Learned estimates of DFT results for real and hypothetical materials (not first-principles results).

tetragonal NaAl₅P₄Te₂ [I-4m2, tetragonal] was studied in ML-r²SCAN, where its bulk over shear modulus equals 1.91.
Within ML-r²SCAN, SiBiTeIr2Pt [P63/mmc] is found to have a bulk over shear modulus of 3.19.
Within ML-r²SCAN, hexagonal ZrNb₂AlB₈ [P6/mmm, hexagonal] is found to have a bulk over shear modulus of 1.40.
Within ML-r²SCAN, Na6NiGe2 [C2/m] is found to have a bulk over shear modulus of 1.90.
Te14H12FeN2O6 [P21/c] was studied in ML-r²SCAN+rVV10, where its bulk over shear modulus equals 1.90.
Within ML-r²SCAN, trigonal Pb₃ScTa₂O₉ [P-3m1, trigonal] is found to have a bulk over shear modulus of 2.36.
Within ML-r²SCAN+rVV10, hexagonal WHfSeO₃ [P-6m2, hexagonal] is found to have a bulk over shear modulus of 1.87.
Mg8In3Ag2Pt3 [P63/m] was studied in ML-r²SCAN, where its bulk over shear modulus equals 2.55.
Within ML-r²SCAN, monoclinic CaAsO₂I [Pc, monoclinic] is found to have a bulk over shear modulus of 1.88.
Within ML-r²SCAN, hexagonal Zr₂Ta₃Co [P6₃/mmc, hexagonal] is found to have a bulk over shear modulus of 2.48.
Within ML-r²SCAN, trigonal Ti₃Ni₄Mg₂ [P-3m1, trigonal] is found to have a bulk over shear modulus of 2.71.
Within ML-r²SCAN, arsenopyrite-type FeAsTe is found to have a bulk over shear modulus of 1.181.